Surrogate-model predictions

{"compound": "α-Al2O3", "system": "complex of substitutional C on the O sublattice and Nb on the Al site", "method": "surrogate HSE06", "remark": "shallow levels aren't counted", "transition level for 0/-1 relative to the VBM [eV]": 5.84}
{"compound": "m-HfO2", "system": "strontium in place of one hafnium atom paired with a Co_i interstitial", "method": "ML-estimated HSE06", "remark": "shallow levels aren't counted", "location of ε(+3/+1) above the valence band edge [eV]": 0.46}
{"compound": "SiGe, ordered as zinc blende (the real alloy is random)", "system": "B on Ge's site next to Pd on Si's site", "method": "estimated HSE06", "remark": "shallow levels aren't counted", "ε(0/-1) − E_V [eV]": 0.41}
{"compound": "alpha-GaN", "system": "extra Ni atom between lattice sites and the Li-on-Ga substitution on neighbouring sites", "method": "ML-HSE06", "remark": "shallow levels aren't counted", "position of the 0/-1 level above the VBM [eV]": 1.86}
{"compound": "alpha-quartz SiO2", "system": "substitutional As on the Si site immediately neighbouring the Li_i defect", "method": "estimated HSE06", "remark": "shallow levels aren't counted", "transition level above valence band (+2/+1) [eV]": 2.83}
{"compound": "cubic Y2O3", "space_group": "Ia-3", "system": "Sb on the Y sublattice as a nearest neighbour of Mn occupying one Y site", "method": "estimated HSE06", "remark": "shallow levels aren't counted", "-1/-2 level, VBM-referenced [eV]": 4.91}
{"compound": "4H-SiC", "system": "complex of a germanium atom occupying a silicon site and a Cr_i interstitial", "method": "estimated HSE06", "remark": "shallow levels aren't counted", "ε(0/-1) − E_V [eV]": 2.96}